Predictions of a model fitted to DFT for possibly hypothetical materials (not calculations):

[ML-DFT (r2SCAN)] InAu5 (Cmmm): imaginary part of the dielectric function at 633 nm = 9
[ML-DFT (r2SCAN)] Li3Ni4Ga2 (P-3m1): imaginary part of the dielectric function at 633 nm = 14
[ML-DFT (r2SCAN)] Nd4PTe3 (Cmmm): imaginary part of the dielectric function at 633 nm = 3
[ML-DFT (r2SCAN)] SrMgAu2Cu2 (P-3m1): imaginary part of the dielectric function at 633 nm = 12
[ML-DFT (r2SCAN)] Mg6AlZn2SnIr2 (P4/mmm): imaginary part of the dielectric function at 633 nm = 19
[ML-DFT (r2SCAN)] Ba3Sr3Ir4Pd4Rh4 (Cmmm): imaginary part of the dielectric function at 633 nm = 19
[ML-DFT (r2SCAN)] CaMgAu2Zn2 (P-3m1): imaginary part of the dielectric function at 633 nm = 12
[ML-r2SCAN+rVV10] NbGa4Bi4Te12 (P-3m1): imaginary part of the dielectric function at 633 nm = 14
[ML-DFT (r2SCAN)] TiInZnSn (Pmmm): imaginary part of the dielectric function at 633 nm = 25
[ML-DFT (r2SCAN)] Au4NiRh (P4/mcc): imaginary part of the dielectric function at 633 nm = 19
[ML-DFT (r2SCAN)] PrRh4As12 (Im-3): imaginary part of the dielectric function at 633 nm = 16
[ML-DFT (r2SCAN)] Ba2CaPd (Cmcm): imaginary part of the dielectric function at 633 nm = 9
[ML-r2SCAN+rVV10] Hf2Zr2SnSbPdAu (P4/mmm): imaginary part of the dielectric function at 633 nm = 18
[ML-DFT (r2SCAN)] Ba2Te6ZnSi (Fm-3m): imaginary part of the dielectric function at 633 nm = 5
[ML-DFT (r2SCAN)] Zr4Pt (I4/mmm): imaginary part of the dielectric function at 633 nm = 22
[ML-DFT (r2SCAN)] Pd2Pt3Mg2 (C2/m): imaginary part of the dielectric function at 633 nm = 22